Approximate values from a learned model for real and hypothetical materials:

compound; space group; case; theory; result
Mn7Sn; Amm2; (211) surface; ML-DFT (r2SCAN); surface energy 1.35 J/m²
Mo(110)/PbWO4(101) interface; -; -; ML-r2SCAN+rVV10 with HSE06 band edges; electron barrier 1.41 eV